Predictions of a model fitted to DFT for real and hypothetical materials (not calculations):

[ML-r2SCAN] crystalline Ir3ZrC4 on amorphous Al2O3 with 4.5 O/nm² between them (remark: a learned potential made the glass): rigid work of separation = 2.4 J/m²